Estimates, from a fitted model

Each compound, then its ML-estimated static dielectric constant
GdCa4P3S10, 12
Sn3Nb5Sm3O23, 22
ZnMo0.2W0.8O4, 16
SmTaGeO6, 24
V2SmKO7, 11
La2Al4O9, 13
NaMg3NbO6, 13
MnSr2O3, 14